formula, symmetry, functional, result
ZnCuLa2O5, #47, ML-r2SCAN+U, saturation magnetisation μ_0M_s 0.000 T
LiSeO4, #2, ML-r²SCAN, C12 23 GPa
PtBaGe2, #63, ML-r²SCAN, net magnetic moment μ 0.000 μB/atom
CuMn3O7, R-3, ML-r2SCAN+U, estimated dE_g^dir/d ln V -1.15 eV